Cr5F (space group P-3m1, no. 164), (0001) surface plane by an ML model of the study of adsorption in HSE06+D4 (starting from r2SCAN's structures) → E_ads of CO (HSE06+D4) -1.43 eV
PtLiH (space group P-6m2, no. 187) by ML-r2SCAN → bulk resistivity at room temperature 8.5 μΩ-cm
HgGa2F6 (space group Fd-3m) by ML-r2SCAN+rVV10 → estimated band gap 3.43 eV
Cd3TeO5 (space group P2_1/c, no. 14) by ML-r2SCAN+rVV10 → effective mass of electrons 0.84 m_e
WSi2 contact on O-terminated diamond(100) by ML-r2SCAN → specific interface energy γi -1.22 J/m2
ThZnSe3 (space group Cmcm, no. 63) by ML-r2SCAN (remark: without LO-TO splitting) → highest-frequency Γ mode without LO–TO splitting 243 cm⁻¹
non-crystalline ZrBaOx (Zr:Ba = 84:16) by ML-r2SCAN with HSE06's shift (remark: a learned potential made the glass; this method failed a lab check) → estimated Tauc gap 5.19 eV
Fm-3m Pt(110) on P63mc MoN(10-10), fit 2 by ML-r2SCAN+rVV10 (remark: this method failed a lab check) → work of separation per unit area 3.73 J/m2
PbCoN (space group P42/mmc), neutral N vacancy, N-rich by ML-r2SCAN → E_f 0.94 eV
La3Sn7 contact on InP(110) by ML-r2SCAN with HSE06 band edges (remark: this method failed a lab check) → n-type SBH 0.23 eV
MoO3 (space group P212121), (011) surface, from the bulk band edges by ML-HSE06 → valence band maximum below the vacuum level 9.45 eV
Mo2Zr3Ce3N12 (space group Cmc2_1, no. 36) by ML-r2SCAN → direction-averaged phonon thermal conductivity of the isotopically pure crystal at 300 K from the Boltzmann transport equation with r2SCAN 4.6 W/mK
C2H4N8O2Zn (space group C2/c, no. 15) by ML-r2SCAN+rVV10 → estimated band gap 4.37 eV
KVO3 (space group P21) by ML-r2SCAN → static k value 7.3
potassium beryllium phosphate (space group Pna2_1, no. 33), (110) surface plane by ML-r2SCAN → valence band maximum below the vacuum level 5.53 eV
NbS contact on BeTe(001) by ML-r2SCAN → specific interface energy γi -0.12 J/m2
Cd5Ta3As (space group C2, no. 5), (021) surface plane by ML-r2SCAN+rVV10 → E_surf 1.34 J/m2
In2AgPSe2 (space group I-4m2, no. 119), Pd on the In site (Pd_{In}) by ML-DD-RSH-CAM (remark: further charges may be stable) → (0/-) CTL above the VBM 0.64 eV
Ag3NiHf2 (space group P4mm, no. 99) by ML-r2SCAN → estimated band gap 0.00 eV
P-3m1 SrMg2Bi2(0001)/Fd-3m Si(100) by ML-r2SCAN+rVV10 with HSE06 band edges → valence band offset of SrMg2Bi2 with respect to Si 0.48 eV
actinium iodide (space group P6_3/m, no. 176), (10-10) surface plane by ML-r2SCAN+rVV10 → valence band maximum below the vacuum level 6.65 eV
GaZnCu (space group Pmmm, no. 47) by ML-r2SCAN → estimated band gap 0.00 eV
Sn5VMnTe10 (space group Immm, no. 71) by ML-r2SCAN+rVV10 → estimated band gap 0.00 eV
AuIrZr (space group Cmcm, no. 63) by ML-r2SCAN → E_f -0.74 eV/atom